# Approximate values from a learned model for possibly hypothetical materials (not calculations)

Task: estimate the ML-DFT-r2SCAN result for LaMg3 (space group Cmcm, No. 63).
Answer: C13 25 GPa